ML-r²SCAN predicts that IrLa2Pd3Sb4 (P-4m2, no. 115) has a volume-normalized absorption cross section of a small nanosphere in water (700–1350 nm) of 7.20 μm²/μm³.